ML-HSE predicts that tin tetraiodide (SnI$_4$) [P2$_1$/c, #14] has a predicted least direct gap of 2.48 eV.
ML-r²SCAN gives Li6ZnSn2C5 [Cmcm] a resistivity times mean free path along best axis of 16.7 ×10⁻¹⁶ Ω m².